Estimated by a model fitted to DFT

According to ML-predicted r2SCAN+rVV10, a tetragonal TiAl(110)/monoclinic Pb2O3(10-1) junction (remark: this method failed a lab check: work of separation) has a work per unit area to separate the interface into two free surfaces of 4.58 J/m².
According to ML-predicted r2SCAN+rVV10, a cubic LiBr(100)/monoclinic Zn2V2O7(110) junction has a work per unit area to separate the interface into two free surfaces of 0.54 J/m².
At the ML-predicted r2SCAN+rVV10 level, a B32 LiGa(110)/orthorhombic Fe3Al2Si4(010) junction shows a work per unit area to separate the interface into two free surfaces of 2.12 J/m².
According to ML-predicted r2SCAN+rVV10, a face-centered cubic Au(111)/FeB-type ZrGe(001) junction has a work per unit area to separate the interface into two free surfaces of 2.3 J/m².
According to ML-predicted r2SCAN+rVV10, a cubic CoSi2(110)/zircon-type HfSiO4(101) junction (remark: this method failed a lab check: work of separation) has a work per unit area to separate the interface into two free surfaces of 0.96 J/m².
At the ML-predicted r2SCAN+rVV10 level, a cubic Ba2MgWO6(100)/B1 MgO(100) junction shows a work per unit area to separate the interface into two free surfaces of 2.25 J/m².
At the ML-predicted r2SCAN+rVV10 level, a C49 ZrSi2(021)/cubic C(110) junction (remark: this method failed a lab check: work of separation) shows a work per unit area to separate the interface into two free surfaces of 3.85 J/m².
According to ML-predicted r2SCAN+rVV10, a body-centered cubic K(111)/hexagonal ScB2(0001) junction has a work per unit area to separate the interface into two free surfaces of 1.85 J/m².